LaAlV2O8 (space group I-4) was studied in ML-r2SCAN, of the electrons alone, at long wavelengths, where its birefringence equals 0.062. Within ML-r2SCAN and r2SCAN+rVV10, Ba2Mg2As2O (space group I4/mmm) is found to have a birefringence of 0.220. Within ML-DFT-HSE06, Sr2Y7Mg3Ga3O20 (space group Pnma) is found to have a birefringence of 0.017. Within ML-DFT-r2SCAN, CuGa3O6 (space group P21/c) is found to have a birefringence of 0.235.